NbSe2Br2 (P-1) (at 300 K) was studied in ML-r2SCAN+rVV10, where its κL,c equals 1.35 W/m·K. Within ML-r2SCAN, AgInGeO4 (I-4) (at a temperature of 300 K) is found to have a κL,c of 1.34 W/m·K.